Surrogate-model predictions

Within ML-r2SCAN+rVV10, Fd-3m LaMg₂ (100) on Pnma TiSi (001) is found to have a work of separation of 2.3 J m-2.